Machine-learning estimates, not calculations

* diamond cubic Si in Fd-3m, N at an interstitial site in the first coordination shell of Pd on the Si sublattice: ML-HSE06 (remark: shallow levels aren't counted) ε(0/-1) referenced to the valence band edge 0.75 eV
* ZrO2 in P21/c, Ni on interstitial sites in charge state +1, monoclinic: estimated r2SCAN migration barrier 2.5 eV
* α-quartz SiO2 in P3221, Sr_Si-Zn_Si complex: ML-estimated HSE06 (remark: shallow levels aren't counted) (0/-1) level measured from the valence band maximum 2.73 eV
* wurtzite AlN, Ta_Al-Te_N complex: ML-HSE06 (remark: shallow levels aren't counted) E(+3/+2) − E_VBM 2.8 eV
* diamond-cubic Ge, complex of Si replacing a Ge atom and interstitial C: ML-estimated HSE06 (remark: shallow levels aren't counted) thermodynamic +1/0 level above the valence band 0.04 eV
* alpha-Al2O3, interstitial O atom next to substitutional P on the Al site: ML-predicted HSE06 binding energy (positive if they attract) (P_Al(0) + O_i(-2) → P_Al–O_i(-2)) 1.5 eV
* HfZrO4 in Pc, complex of an As_Hf substitution and a hafnium atom at an interstitial site, an ordered alloy: ML-HSE06 (remark: shallow levels aren't counted) +1/0 charge-state transition energy above the VBM 4.41 eV
* hafnon, HfSiO4, Ga_Si-Sr_Hf pair: surrogate HSE06 (remark: shallow levels aren't counted) ε(+2/+1) − E_V 0.08 eV
* 4H-SiC, complex of indium at a silicon site and an oxygen atom at an interstitial site: ML-estimated HSE06 (remark: shallow levels aren't counted) transition level above valence band (0/-1) 1.32 eV
* quartz-type GeO2, Zn_Ge substitution beside a Si atom occupying a Ge site: surrogate HSE06 (remark: shallow levels aren't counted) transition level above valence band (0/-1) 2.08 eV
* crystalline InGaZnO4, with Ga and Zn ordered in rows, complex of Ca substituting for Zn and N substituting for O: ML-HSE06 defect-pair binding energy for Ca_Zn(0) + N_O(+4) → Ca_Zn–N_O(+4) -0.33 eV
* hexagonal La2O3, W on La's site next to interstitial K: ML-predicted HSE06 association energy for W_La(0) + K_i(+1) → W_La–K_i(+1) 0.34 eV
* bixbyite In2O3, P-on-In substitution directly beside one Li atom in an interstitial position: ML-HSE06 (remark: shallow levels aren't counted) +3/+1 ionization level above the VBM 2.18 eV
* monoclinic HfO2 in P21/c, nearest-neighbor pair of yttrium replacing a hafnium atom and a Fe_Hf substitution: ML-estimated HSE06 binding energy (positive if they attract) (Fe_Hf(-1) + Y_Hf(-1) → Fe_Hf–Y_Hf(-2)) -0.1 eV
* wurtzite ZnO, interstitial F next to interstitial Na: ML-estimated HSE06 (remark: shallow levels aren't counted) location of ε(+1/0) above the valence band edge 0.18 eV
* Si3N4 in P63/m, interstitially diffusing Cr in the 0 charge state, β-phase: surrogate HSE06 migration barrier 0.35 eV
* beta-Ga2O3, N on O's site next to Sn on Ga's site: surrogate HSE06 (remark: shallow levels aren't counted) charge transition level (+2/+1) below the conduction band minimum 3.08 eV
* litharge-type SnO, N_O substitutional defect in the first coordination shell of one Si atom in place of a host Sn atom: ML-HSE06 (remark: shallow levels aren't counted) 0/-1 level, VBM-referenced 0.28 eV
* zinc-blende GaAs, In on Ga's site next to K on Ga's site: estimated HSE06 binding energy of the pair in charge state -2 -0.06 eV
* wurtzite GaN, single Si atom replacing Ga and Mo occupying one Ga site side by side: estimated HSE06 binding energy of the complex formed via Mo_Ga(0) + Si_Ga(+1) + e⁻ → Mo_Ga–Si_Ga(0) 0.17 eV
* diamond, nearest-neighbour configuration of a single Li interstitial and a single N atom replacing C: ML-predicted HSE06 binding energy (positive if they attract) (N_C(0) + Li_i(+1) → N_C–Li_i(+1)) 1.38 eV
* Sc2O3 in Ia-3, +4 state of interstitial Hf, bixbyite: ML-estimated HSE06 migration barrier 2.17 eV
* zinc-blende ZnS, one C atom in place of a host S atom immediately neighbouring the V_S defect: ML-predicted HSE06 fixed-charge binding energy (q = -2) 0.47 eV
* rock-salt MgO, nearest-neighbor pair of phosphorus on the oxygen site and substitutional lithium on the magnesium sublattice: estimated HSE06 binding energy (positive if they attract) (between neutral defects) 2.89 eV
* BN in F-43m, S on N's site next to interstitial Li: surrogate HSE06 binding energy (positive if they attract) (Fermi level at the valence band's top) -0.92 eV
* anatase (TiO2), germanium replacing a titanium atom paired with a nickel atom occupying a titanium site: surrogate HSE06 (remark: shallow levels aren't counted) transition level below conduction band (+1/0) 2.99 eV